These calculated values have been blurred a little, so none is exact.

Q: What is the approximate r²SCAN+rVV10 with HSE06 band edges ΔE$_{v}$ (Rb$_{2}$O relative to ScAlN$_{2}$) for Rb$_{2}$O (110) on top of ScAlN$_{2}$ (110) [wurtzite (10-10)]? A: about 0.22 eV.
Based on approximate r²SCAN+rVV10 with HSE06 band edges, the ΔE$_{v}$ (YOF relative to Si) for R-3m YOF(0001) on Fd-3m Si(111) is estimated at about -2.11 eV.
For reference, the approximate r²SCAN+rVV10 with HSE06 band edges ΔE$_{v}$ (BaO relative to ZnP$_{2}$) for Fm-3m BaO(100) on P43212 ZnP2(001) is -0.5 eV.
Approximate r²SCAN+rVV10 with HSE06 band edges puts the ΔE$_{v}$ (Pb$_{2}$ZrTiO$_{6}$ relative to Co$_{3}$O$_{4}$) for Pb$_{2}$ZrTiO$_{6}$ (110) [perovskite (100)] on top of Co$_{3}$O$_{4}$ (100) at about 1.9 eV.
Checked the approximate r²SCAN+rVV10 with HSE06 band edges ΔE$_{v}$ (Ge$_{2}$As$_{2}$Te$_{5}$ relative to CaH$_{2}$) for Ge$_{2}$As$_{2}$Te$_{5}$ (0001) on top of CaH$_{2}$ (001) and got 0.16 eV.
For Al$_{6}$Ge$_{5}$ (10$\bar{1}$1) on top of AgInTe$_{2}$ (110), we find the approximate r²SCAN+rVV10 with HSE06 band edges ΔE$_{v}$ (Al$_{6}$Ge$_{5}$ relative to AgInTe$_{2}$) to be 0.27 eV.
Approximate r²SCAN+rVV10 with HSE06 band edges ΔE$_{v}$ (LiI relative to CuAlTe$_{2}$) for LiI (110) on top of CuAlTe$_{2}$ (110): about -2.5 eV.
In the case of ThCu$_{2}$P$_{2}$ (0001) on top of tetragonal BaTiO$_{3}$ (100), the ΔE$_{v}$ (ThCu$_{2}$P$_{2}$ relative to BaTiO$_{3}$) from approximate r²SCAN+rVV10 with HSE06 band edges is 2.74 eV.
Result for InPS$_{4}$ (100) on top of InN (11$\bar{2}$0), approximate r²SCAN+rVV10 with HSE06 band edges level, ΔE$_{v}$ (InPS$_{4}$ relative to InN): -0.26 eV.
Approximate r²SCAN+rVV10 with HSE06 band edges ΔE$_{v}$ (AlGaN$_{2}$ relative to ZnF$_{2}$) for Pmc21 AlGaN2(010) [wurtzite (10-10)] on P42/mnm ZnF2(110): about 2.6 eV.
Property: ΔE$_{v}$ (Ag$_{2}$BaGeS$_{4}$ relative to BaTe); system: Ag$_{2}$BaGeS$_{4}$ (001) on top of BaTe (100); approximate r²SCAN+rVV10 with HSE06 band edges value: about 0.17 eV.
The short answer is that the approximate r²SCAN+rVV10 with HSE06 band edges ΔE$_{v}$ (SrZrN$_{2}$ relative to ScTaO$_{4}$) for SrZrN$_{2}$ (10$\bar{1}$4) on top of ScTaO$_{4}$ (010) is about 2.88 eV.
